According to an ML model of a dielectric-dependent hybrid+SOC, La0.5Bi0.5Al0.5Lu0.5O3/Sr0.5Ca0.5Sn0.75Ge0.25O3 on NaSbO3(001) (remark: this method failed a lab check) has an electron barrier from the first layer into the second of -0.62 eV. At the ML model of a dielectric-dependent hybrid+SOC level, the KNbO3/KTa0.5Nb0.5O3 heterojunction on NdGaO3(001) (remark: this method failed a lab check) shows an electron barrier from the first layer into the second of 0.31 eV. According to an ML model of a dielectric-dependent hybrid+SOC, the AgNbO3/YInO3 heterojunction on PrScO3(001) (remark: this method failed a lab check) has an electron barrier from the first layer into the second of 1.89 eV. At the ML model of a dielectric-dependent hybrid+SOC level, the SrSnO3/K0.5Na0.5Ta0.5Nb0.5O3 heterojunction on Ca0.5Pb0.5Zr0.5Ge0.5O3(001) (remark: this method failed a lab check) shows an electron barrier from the first layer into the second of -0.59 eV.